Predictions of a model fitted to DFT for possibly hypothetical materials:

## Ti2AuAs3 (P-4m2)
ML-r²SCAN results
elastic stiffness C13: 85 GPa

## CaMn₃Ni₃BPd (P4mm)
ML-r²SCAN results
elastic stiffness C13: 79 GPa

## Cr₂AlScO₆ (R3)
ML-r2SCAN+U results
elastic stiffness C13: 148 GPa

## FePtBaGe₂ (I4̄m2)
ML-r²SCAN results
elastic stiffness C13: 49 GPa

## NiSbCoRu (P4mm)
ML-r²SCAN results
elastic stiffness C13: 141 GPa

## BaSrCu2O4 (Pnnm)
ML-r2SCAN+U results
elastic stiffness C13: 50 GPa

## C₁₄H₁₆BeV₂O₆S (C2/c)
ML-r2SCAN+rVV10 results
elastic stiffness C13: 11 GPa

## TaRu5Ga4 (P4/mmm)
ML-r²SCAN results
elastic stiffness C13: 165 GPa